Machine-learning estimates, not calculations

We ran ML-estimated r2SCAN+rVV10 on ScPO4(110) grown on SrTiO3(100) and found that its work of separation is 0.65 J/m².
When Fm-3m PaN(111) on Im-3m W(110) is calculated with ML-estimated r2SCAN+rVV10, the work of separation is 4.43 J/m².
When I4/mmm Bi2O2Se(103) on R-3m RbLaSe2(0001) is calculated with ML-estimated r2SCAN+rVV10, the work of separation is 0.24 J/m².
When Nb4O5(100) grown on SiGe(110) is calculated with ML-estimated r2SCAN+rVV10 (remark: this method failed a lab check: work of separation), the work of separation is 2.7 J/m².
We ran ML-estimated r2SCAN+rVV10 on Co2MnSi(211) grown on Fe3C(110) and found that its work of separation is 4.07 J/m².
We ran ML-estimated r2SCAN+rVV10 on TiGe2(111) grown on NbP(101) and found that its work of separation is 2.5 J/m².
When Co2AlSi2(01-11) grown on WC(10-11) is calculated with ML-estimated r2SCAN+rVV10, the work of separation is 4.22 J/m².
We ran ML-estimated r2SCAN+rVV10 on ScAl3(111) grown on MgCl2(0001) (remark: this method failed a lab check: work of separation) and found that its work of separation is 0.2 J/m².
When Au(111) on YF3(001) (β-YF3 structure) is calculated with ML-estimated r2SCAN+rVV10 (remark: this method failed a lab check: a work of adhesion's change between two substrates), the work of separation is 0.51 J/m².
We ran ML-estimated r2SCAN+rVV10 on Ta6S(100) grown on YNi2(100) and found that its work of separation is 3.32 J/m².
When Ta2C(10-10) grown on NaScO2(10-14) is calculated with ML-estimated r2SCAN+rVV10 (remark: this method failed a lab check: work of separation), the work of separation is 2.06 J/m².
When tetragonal MoO2(100) grown on CdCN2(01-12) is calculated with ML-estimated r2SCAN+rVV10 (remark: this method failed a lab check: work of separation), the work of separation is 0.56 J/m².